Y₃Se₂S₂ (C2/m, #12) by ML-r2SCAN → net moment 0.000 μB per atom
Ti7Co6Au8Sn7 (Amm2) by ML-r²SCAN+rVV10 → net moment 0.001 μB per atom
TiC (Fm-3m) by ML-r²SCAN+rVV10 → net moment 0.000 μB per atom
Mg₃ZnHg₄Te₈ (P1, #1) by ML-r²SCAN+rVV10 → net moment 0.000 μB per atom
Sr₄Hf₃Ti₃O₁₆ (I4̄m2, #119) by ML-r2SCAN → net moment 0.000 μB per atom
Li₂Cd₄Ni₂O₇ (Fm3̄m, #225) by ML-r²SCAN+rVV10 → net moment 0.001 μB per atom
SrPt₂AuO₆ (Cmmm, #65) by ML-r²SCAN+rVV10 → net moment 0.002 μB per atom
Na11YSi4Ge2 (P-3) by ML-r2SCAN → net moment 0.000 μB per atom